Estimated by a model fitted to DFT

formula, functional, remark, work of separation W_sep [J/m²]
LaPO4(010)–Ag(001) interface, surrogate r2SCAN+rVV10, this method failed a lab check: a work of adhesion's change between two substrates, 0.5
P-3m1 HfTe2(0001) on F-43m GaAs(111)B, surrogate r2SCAN+rVV10, this method failed a lab check: work of separation, 0.4
film of TaB2(0001) (P6/mmm) on Ta2N(11-2-1) (P-31m), surrogate r2SCAN+rVV10, -, 5.3
film of BaTe3(101) (P-42_1m) on RuAl2(001) (Fddd), surrogate r2SCAN+rVV10, -, 1.3
P4/nmm TaMoN(001) on I4/mmm HfH2(112), surrogate r2SCAN+rVV10, -, 2.1
film of VRh3(110) (Pm-3m) on CdSe(110) (F-43m), surrogate r2SCAN+rVV10, this method failed a lab check: work of separation, 2
B-terminated MgB2(0001)–Pt(111) interface, surrogate r2SCAN+rVV10, "this method has passed no lab check, and failed one on pairs that react", 4.3
film of TaS2(0001) (P6_3/mmc) on SnO2(101) (P4_2/mnm), surrogate r2SCAN+rVV10, this method failed a lab check: work of separation, 0.4
film of LaMg2(111) (Fd-3m) on MgAl2Se4(0001) (R-3m), surrogate r2SCAN+rVV10, this method failed a lab check: work of separation, 0.5
polar orthorhombic hafnia-structured HfO2(210)–Li(110) interface, surrogate r2SCAN+rVV10, this method failed a lab check: a work of adhesion's change between two substrates, 1.5
Pnnm Zr2Se(010) on Cmcm YSi(001), surrogate r2SCAN+rVV10, -, 2
film of Nb3Sn(111) (Pm-3n) on Ho2O2Se(0001) (P-3m1), surrogate r2SCAN+rVV10, this method failed a lab check: work of separation, 2.1
film of LaNi2(100) (Fd-3m) on HfO2(100) (P4_2/nmc), surrogate r2SCAN+rVV10, this method failed a lab check: work of separation, 1.9